Estimated by a model fitted to DFT

* h-BN, V_N vacancy next to an extra, interstitial sodium atom: estimated HSE06 (remark: shallow levels aren't counted) energy of the +2/+1 transition above the valence band top 1.61 eV
* alpha-Al2O3 [R-3c], interstitial Ni directly beside the Mg_Al substitutional defect: ML-estimated HSE06 (remark: shallow levels aren't counted) transition level above valence band (+2/+1) 1.36 eV
* bixbyite In2O3, Se on O's site next to interstitial Na: surrogate HSE06 (remark: shallow levels aren't counted) ε(+7/+5) above the valence band maximum 0.26 eV
* monoclinic HfO2, Ba_Hf-Mo_Hf complex: ML-predicted HSE06 (remark: shallow levels aren't counted) -2/-3 level relative to the VBM 5.1 eV